Estimates from a network trained on simulations (not simulated directly):

[ML-r²SCAN] PrHfAsO (P4/nmm): best-axis ρλ = 14.3 ×10⁻¹⁶ Ω m²